ML-r²SCAN+rVV10 predicts that Si2AsSe6 (C2/c) has an elastic tensor component C66 of 11.8 GPa.
ML-DFT-r2SCAN gives Yb7Sc16GaCl8O32 (Pna21) an elastic tensor component C66 of 66.4 GPa.
ML-DFT-r2SCAN gives Ta6VW (I4/mmm) an elastic tensor component C66 of 72.7 GPa.
ML-r²SCAN+rVV10 gives La2CuBi (P4/mmm) an elastic tensor component C66 of 30.3 GPa.
ML-DFT-r2SCAN predicts that IrNi2Pd (Pnma) has an elastic tensor component C66 of 108.7 GPa.
ML-DFT-r2SCAN predicts that SiRh2Ir2 (Immm) has an elastic tensor component C66 of 179.5 GPa.
ML-DFT-r2SCAN predicts that LaTe2S (Cmcm) has an elastic tensor component C66 of 13.1 GPa.
ML-DFT-r2SCAN gives Y2ZrAlN (P4/mmm) an elastic tensor component C66 of 64.6 GPa.
ML-DFT-r2SCAN gives La2PtAu (P21/m) an elastic tensor component C66 of 21.7 GPa.
ML-r²SCAN+rVV10 gives CoSi2Te2Se2 (C2/m) an elastic tensor component C66 of 33.1 GPa.
ML-DFT-r2SCAN gives Ba3ZrTi2Ge6O21 (C2/m) an elastic tensor component C66 of 45.3 GPa.
ML-DFT-r2SCAN gives TiCrPt2 (P4/mmm) an elastic tensor component C66 of 146.4 GPa.
ML-r²SCAN+rVV10 predicts that Ca2Sn2S5 (Cmc21) has an elastic tensor component C66 of 18.1 GPa.
ML-DFT-r2SCAN predicts that Tm3Cu4Ge4 (Immm) has an elastic tensor component C66 of 90.3 GPa.
ML-DFT-r2SCAN gives Zr3As3IrPd16Pt6 (Pbcm) an elastic tensor component C66 of 72.6 GPa.
ML-DFT-r2SCAN gives InMg9Pd3 (C2/m) an elastic tensor component C66 of 32.8 GPa.
ML-r²SCAN+rVV10 and r²SCAN predicts that AgC4N3 (Ima2) has an elastic tensor component C66 of 4.2 GPa.
ML-DFT-r2SCAN gives Mg6In3Sn4Pd29 (Cmcm) an elastic tensor component C66 of 62.9 GPa.
ML-DFT-r2SCAN predicts that NbKGaBi (Imm2) has an elastic tensor component C66 of 23.2 GPa.
ML-DFT-r2SCAN predicts that Nb5Pt2As (I4/mcm) has an elastic tensor component C66 of 82.2 GPa.
ML-DFT-r2SCAN gives Hf8ZrInRu10 (P4/mmm) an elastic tensor component C66 of 90.7 GPa.
ML-DFT-r2SCAN predicts that V2IrPd2AuAl2 (P-4m2) has an elastic tensor component C66 of 11.3 GPa.
ML-DFT-r2SCAN gives Ca3RhTa (P2/m) an elastic tensor component C66 of 17.7 GPa.
ML-r²SCAN+rVV10 predicts that C8H8HgN2O6 (P-1) has an elastic tensor component C66 of 8.5 GPa.
ML-DFT-r2SCAN predicts that La5Sn2Bi2 (Cmce) has an elastic tensor component C66 of 21.6 GPa.
ML-DFT-r2SCAN gives PrPdSi2 (Cmcm) an elastic tensor component C66 of 62.3 GPa.
ML-r²SCAN+rVV10 gives BaTeO3 (P-1) an elastic tensor component C66 of 18.2 GPa.
ML-r²SCAN+rVV10 gives Na2SnTe3 (Fdd2) an elastic tensor component C66 of 6.9 GPa.
ML-DFT-r2SCAN predicts that Zn3In3Ir3Au8 (I4/mmm) has an elastic tensor component C66 of 44.0 GPa.
ML-DFT-r2SCAN gives Mg5Ta8Cr12S25 (I4/m) an elastic tensor component C66 of 44.7 GPa.
ML-DFT-r2SCAN predicts that Mn10FeS (Cmmm) has an elastic tensor component C66 of 71.5 GPa.
ML-DFT-r2SCAN predicts that Ba3Ga2Sn4 (C2/m) has an elastic tensor component C66 of 29.3 GPa.